Machine-learning estimates, not calculations

ML-predicted r²SCAN gives V_N-mediated Ge_N diffusion in WC-type TaN (P-6m2) a migration barrier of 5.15 eV.

estimated r²SCAN gives Au diffusing interstitially in anatase TiO2 (I4_1/amd) (singly negative) a migration barrier of 0.95 eV.

ML-r²SCAN predicts that B migration by the interstitial mechanism in Cu2O (Pn-3m) (cuprite, charge +1) has a migration barrier of 0.8 eV.

ML-estimated r²SCAN gives Ta diffusing interstitially in GaP (net charge +4) a migration barrier of 2.15 eV.

surrogate r²SCAN predicts that Bi diffusing interstitially in diamond-cubic C (Fd-3m) (triply positive) has a migration barrier of 5.59 eV.

ML-r²SCAN gives As migration by the vacancy mechanism in ZnO (P63mc) (wurtzite, on Zn's site, paired with a vacancy of Zn, charge +1) a migration barrier of 2.19 eV.

ML-r²SCAN predicts that V_Si-mediated Sn_Si diffusion in orthorhombic NiSi (Pnma) has a migration barrier of 1.85 eV.

ML-estimated r²SCAN predicts that V_Ru-mediated Cu_Ru diffusion in Ru has a migration barrier of 2.06 eV.

ML-predicted r²SCAN predicts that Zr diffusing interstitially in wurtzite BeO (P6_3mc) (net charge 0) has a migration barrier of 1.48 eV.

estimated r²SCAN predicts that In diffusing interstitially in garnet Y3Al5O12 (Ia-3d) (triply positive) has a migration barrier of 1.01 eV.

ML-predicted r²SCAN gives Zr migration by the vacancy mechanism in SiC (P63mc) (4H, on C's site, paired with a vacancy of C, charge 0) a migration barrier of 4.77 eV.

ML-estimated r²SCAN gives Pt migration by the interstitial mechanism in YF3 (Pnma) (orthorhombic, charge 0) a migration barrier of 1.14 eV.

ML-estimated r²SCAN predicts that Na diffusing interstitially in MgO (singly positive) has a migration barrier of 1.02 eV.

surrogate r²SCAN gives V_Zn-mediated Ni_Zn diffusion in zinc-blende ZnS (F-43m) (triply negative) a migration barrier of 1.27 eV.

ML-predicted HSE predicts that Ru diffusing interstitially in GaN (net charge +4) has a migration barrier of 2.25 eV.

ML-estimated HSE predicts that Cr diffusing interstitially in β-Ga2O3 (C2/m) (net charge +4) has a migration barrier of 1.35 eV.